Machine-learning estimates, not calculations

We ran ML-predicted HSE06 on Ga on the Si sublattice in the first coordination shell of substitutional Ga on the C site in 4H-SiC and found that its binding energy with pair and constituents neutral is 1.41 eV.

When N on O's site next to a vacancy of Hf in monoclinic HfO2 is calculated with estimated HSE06, the binding energy with the Fermi level at the conduction band's bottom is -1.02 eV.

We ran surrogate HSE06 on a vacant strontium site beside zinc on the titanium site in tetragonal SrTiO3 (remark: shallow levels aren't counted) and found that its transition level above valence band (-2/-4) is 1.03 eV.

When a complex of an extra Fe atom between lattice sites and a vacancy left by a missing O atom at nearest-neighbour separation in sapphire (Al2O3) is calculated with estimated HSE06, the fixed-charge binding energy for v_O(+2) + Fe_i(+2) → v_O–Fe_i(+4) is -0.91 eV.

We ran ML-estimated r2SCAN on As(i)^-1 in Y3Al5O12 (garnet) and found that its migration barrier is 0.68 eV.

We ran ML-HSE06 on Be at a site normally held by In next to an extra C atom between lattice sites in bixbyite In2O3 (remark: shallow levels aren't counted) and found that its +3/+1 level relative to the VBM is 2.33 eV.

When interstitial vanadium diffusion in tetragonal tin monoxide [P4/nmm, no. 129] (2+ charge state) is calculated with ML-predicted r2SCAN, the migration barrier is 0.94 eV.

We ran estimated HSE06 on the nearest-neighbour pair of an extra N atom between lattice sites and the Be_C substitutional defect in diamond (remark: shallow levels aren't counted) and found that its thermodynamic +1/0 level above the valence band is 1.46 eV.

We ran estimated r2SCAN on the interstitial Al atom, q = +1 in rutile GeO2 and found that its rate-limiting migration barrier is 1.26 eV.

When a C_O substitution next to titanium at a tin site in rutile SnO2 is calculated with ML-HSE06, the binding energy (positive if they attract) (C_O(-1) + Ti_Sn(0) → C_O–Ti_Sn(-1)) is -0.1 eV.

When the V_As-Na_i pair in zinc-blende AlAs [F-43m] is calculated with ML-HSE06, the equilibrium binding energy at mid-gap is 0.5 eV.

When Al on Si's site next to Na on Si's site in α-quartz SiO2 is calculated with ML-estimated HSE06 (remark: shallow levels aren't counted), the +2/+1 charge-state transition energy above the VBM is 0.2 eV.